Rough figures, taken from calculations and perturbed at random

approximate HSE run on monoclinic ZrO2 (space group P21/c), Ge on Zr's site next to Ge on Zr's site finished: complex binding energy (> 0 is attractive) for Fermi level at the host's own trapped hole's level = 0.29 eV
approximate HSE run on β-gallium(III) oxide, substitutional Ge impurity at the Ga site next to the Ga vacancy (GeGa–VGa) (remark: v_Ga can rearrange into a lower defect) finished: complex binding energy (> 0 is attractive) for neutral pair from neutral constituents = 3 eV
approximate HSE run on 4H-silicon carbide (space group P63mc, no. 186), substitutional Ga impurity at the Si site next to a substitutional P impurity at the C site (GaSi–PC) finished: complex binding energy (> 0 is attractive) for neutral pair from neutral constituents = 3.51 eV
approximate HSE run on hexagonal gallium(III) nitride, substitutional Mn impurity at the Ga site next to a substitutional Sn impurity at the Ga site (MnGa–SnGa) finished: complex binding energy (> 0 is attractive) for Mn_{Ga} (q = +1) + Sn_{Ga} (q = +1) → (Mn_{Ga}-Sn_{Ga}) (q = +2) = -0.22 eV
approximate HSE run on alpha-aluminum oxide, substitutional N impurity at the O site next to the O vacancy (NO–VO) finished: complex binding energy (> 0 is attractive) for neutral pair from neutral constituents = 2.19 eV
approximate HSE run on diamond cubic silicon (space group Fd-3m, no. 227), Ga at a substitutional site next to Sb at a substitutional site (GaSi–SbSi) finished: complex binding energy (> 0 is attractive) for EF at the CBM = 0.58 eV
approximate HSE run on wurtzite aluminum nitride (space group P63mc, no. 186), substitutional Hf impurity at the Al site next to a substitutional Ti impurity at the Al site (HfAl–TiAl) finished: complex binding energy (> 0 is attractive) for Hf_{Al} (q = 0) + Ti_{Al} (q = -1) → (Hf_{Al}-Ti_{Al}) (q = -1) = 0.99 eV